Machine-learning estimates for known or invented materials (not simulated directly)

compound & symmetry & functional & remark & estimated least direct gap [eV] \\
\hline
Ge₅Sb₂Se₁₃ & P2, #3 & ML-HSE06 hybrid DFT & - & 2.15 \\
PbCdO3 & Pnma & ML-GW (G₀W₀@HSE06) & - & 1.28 \\
manganese rhodium oxide (MnRh₂O₄) & P4₁22, #91 & ML-r²SCAN+U & - & 1.25 \\
C₁₄H₁₂N₂O & P1̄, #2 & ML-HSE06 hybrid DFT & - & 3.64 \\
Ba6Fe6Ge2W3O26 & Fm-3m & ML-r2SCAN meta-GGA & - & 0.38 \\
copper iron rhodium oxide (Cu₃FeRhO₆) & R3̄c, #167 & ML-r²SCAN+U & - & 0.78 \\
In₂ZrBa₂TeO₇ & Pmmn, #59 & ML-HSE06 hybrid DFT & - & 2.11 \\
PbZn2F6 & P-31m & ML-HSE06 hybrid DFT & - & 6.07 \\
ZnDyLaNa₂Se₄S₃ & Cmcm, #63 & ML-HSE06 hybrid DFT & 4f levels left out & 1.87 \\
rubidium lutetium zinc selenide (RbLuZnSe₃) & Cmcm, #63 & ML-r²SCAN+rVV10 & - & 2.63 \\
magnesium chromium niobium oxide (Mg₂CrNb₂O₈) & P2₁/c, #14 & ML-r²SCAN+U & - & 0.89 \\
Re₃CdNaTeCl₁₀ & R3m, #160 & ML-r²SCAN+rVV10 & - & 1.61 \\
C₁₀H₁₀CdCl₄N₂ & C2/c, #15 & ML-r²SCAN+rVV10 & - & 3.12 \\
RaMnF6 & Pmc21 & ML-r2SCAN meta-GGA & - & 3.27 \\
sodium indium chloride (Na₆InCl₁₂) & R3̄, #148 & ML-r2SCAN meta-GGA & - & 0.95 \\
barium silver arsenide (BaAgAs) & I4₁md, #109 & ML-HSE06 hybrid DFT & - & 0.74 \\
BiP2O6F & C2221 & ML-r²SCAN+rVV10 & - & 5.19 \\
lanthanum dysprosium scandium oxide (LaDySc₂O₆) & Pmn2₁, #31 & ML-r2SCAN meta-GGA & 4f levels left out & 4.83 \\
HgHf₃Li₅K₃HF₂₄ & R3m, #160 & ML-r2SCAN meta-GGA & - & 0.81 \\
CsRbAgGaPb3Sn & R3 & ML-r²SCAN+rVV10 & - & 0.56 \\
CdSrOS & P4/nmm, #129 & ML-r2SCAN meta-GGA & - & 2.03 \\
SnBe₂GeAs₃P & C2, #5 & ML-HSE06 hybrid DFT & - & 1.64 \\
C₂₄H₂₄SnN₆O₁₄S₂ & P1̄, #2 & ML-r²SCAN+rVV10 & - & 2.35 \\
Sr2TaThO6 & P21/c & ML-HSE06 hybrid DFT & - & 1.28 \\